Bi(0001) bonded to SrO-terminated SrTiO$_3$(001) | ML-r²SCAN+rVV10 with HSE06 band edges | n-type Schottky barrier height 2.10 eV
(001) Au$_4$Ga$_3$ surface (I4/mmm, tetragonal) | ML-DFT (r2SCAN) | work function φ 4.58 eV
MgGa2SnN4 (Pc) | ML-DFT (r2SCAN) | modulus of rigidity 86 GPa
hexagonal Mg(0001) deposited on rhombohedral RbIO$_3$(11$\bar{2}$0) | ML-r²SCAN+rVV10 with HSE06 band edges (remark: this method failed a lab check) | n-type Schottky barrier height 0.95 eV
ZnAl$_{10}$O$_{16}$ (R3m, rhombohedral), substitutional N impurity at the O site (N$_{O}$) | ML-hybrid DFT (HSE06) (remark: further charges may be stable) | (0/-) charge transition level above the VBM 1.84 eV
Rh$_6$CuGa$_5$ (P2/m, monoclinic) | ML-DFT (r2SCAN) | estimated VBM–CBM gap 0.00 eV
Ga$_2$Ti$_2$Sn$_2$O$_9$ (Pbcn, orthorhombic) | ML-DFT (r2SCAN) | hole effective mass m$_h$* 1.74 m₀
a-SiO$_2$/(Ca,U)O$_x$/a-HfO$_2$ (Ca:U = 50:50 in the interlayer) | ML-DFT (r2SCAN) (remark: a learned potential made the glass; this method failed a lab check; the HfO2 is largely crystalline) | ΔV$_T$ -0.382 V
ScCu$_2$Ga/4H-SiC(000$\bar{1}$) metal-semiconductor junction | ML-r²SCAN with HSE06 band edges (remark: this method failed a lab check) | n-type Schottky barrier height 1.16 eV
Ni(111) bonded to LaPO$_4$(001) | ML-r²SCAN+rVV10 with HSE06 band edges | n-type Schottky barrier height 3.30 eV
Ca$_3$MgO$_4$ (R$\bar{3}$m, rhombohedral) | ML-r²SCAN+rVV10 | formation energy from the elements -3.17 eV per atom
rhombohedral GeTe(11$\bar{2}$0) covered by zircon-type HfSiO$_4$(101) | ML-r²SCAN+rVV10 with HSE06 band edges | valence band offset ΔE$_v$ (positive if lower in GeTe) -3.28 eV
CuMnSe$_4$O$_{10}$ (P4$_2$/nbc, tetragonal) | ML-r²SCAN+U (remark: without LO-TO splitting) | highest Γ-point phonon frequency 881 cm⁻¹
Ca5MgFe4(CO3)12 (P-1) | ML-DFT (r2SCAN) (remark: without LO-TO splitting) | highest Γ-point phonon frequency 1602 cm⁻¹
Tm$_5$Sc$_5$In$_2$O$_9$ (P2$_1$/m, monoclinic) | ML-DFT (r2SCAN) (remark: 4f levels left out) | estimated VBM–CBM gap 0.00 eV
(01$\bar{1}$5) GaHf$_2$O$_6$ surface (R$\bar{3}$m, rhombohedral) | ML-DFT (r2SCAN) | work function φ 6.70 eV
Ca4Au3Pb (P4/mmm) | ML-DFT-PBEsol | compression modulus 51.8 GPa
Zn2MgTeO6 (Fm-3m), Zn vacancy, in the growth that favours it most | ML-r²SCAN with HSE06 band edges (remark: further charges may be stable) | E$_{form}$ (E$_F$ at midgap) 2.58 eV
NaBa2AgO4 (P4/mmm), neutral O vacancy, O-rich | ML-DFT (r2SCAN) | formation energy 1.54 eV
SiAg4SnHg2Te2Se6 (P-1) | ML-DFT (r2SCAN) | hole effective mass m$_h$* 1.09 m₀
InAs/In$_{0.5}$Al$_{0.5}$As, (001) orientation, at the in-plane lattice constant of InAs$_{0.75}$P$_{0.25}$ | ML-HSE06 + SOC (remark: this method failed a lab check) | valence band offset ΔE$_v$ (positive if lower in In$_{0.5}$Al$_{0.5}$As) 0.18 eV
Ba$_2$SrAs$_4$ (Fdd2, orthorhombic), substitutional N impurity at the As site (N$_{As}$) | ML-r²SCAN+rVV10 with HSE06 band edges (remark: further charges may be stable) | (+/0) charge transition level above the VBM 0.38 eV
(011) Sc$_2$Si$_4$O$_{11}$ surface (P$\bar{1}$, triclinic) | ML-DFT (r2SCAN) | VBM depth below vacuum 7.76 eV
melt-quenched amorphous TiNaBaO$_x$ (Ti:Na:Ba = 67:23:10) | ML-r²SCAN with HSE06's shift (remark: a learned potential made the glass; this method failed a lab check) | estimated E$_g$ (Tauc) 4.27 eV
TiAs$_2$O$_7$ (C2/c, monoclinic), substitutional Mn impurity at the Ti site (Mn$_{Ti}$) | ML-r²SCAN with HSE06 band edges (remark: further charges may be stable) | (0/-) charge transition level above the VBM 2.87 eV
Ca3Mg3Ti2N2 (Fmmm) | ML-DFT-PBEsol | compression modulus 51.9 GPa
LiCuO (I4/mmm, tetragonal), substitutional Br impurity at the O site (Br$_{O}$) | ML-r²SCAN with HSE06 band edges (remark: further charges may be stable) | (+/0) charge transition level above the VBM 1.21 eV
(130) Ca$_3$PbO$_4$ surface (Pmn2$_1$, orthorhombic) | ML-r²SCAN+rVV10 | surface energy γ 0.79 J/m²
Ba3S4 (Fdd2), (100) surface, from the bulk band edges | ML-hybrid DFT (HSE06) | VBM depth below vacuum 4.67 eV
Ag4Sn4Pd3Pt3 (Cm) | ML-r²SCAN, from the Fermi surface | mean free-carrier plasma frequency ω$_{pl}$ 5.03 eV
In$_{0.375}$Al$_{0.25}$Ga$_{0.375}$Sb/In$_{0.3125}$Al$_{0.6875}$As$_{0.75}$P$_{0.25}$, (110) orientation, at the in-plane lattice constant of InAs$_{0.5625}$Sb$_{0.4375}$ | ML-HSE06 + SOC (remark: this method failed a lab check) | valence band offset ΔE$_v$ (positive if lower in In$_{0.3125}$Al$_{0.6875}$As$_{0.75}$P$_{0.25}$) 0.52 eV
Cs$_6$CdTl$_6$Sn$_6$ (R$\bar{3}$, rhombohedral) | ML-DFT (r2SCAN) (remark: without LO-TO splitting) | highest Γ-point phonon frequency 174 cm⁻¹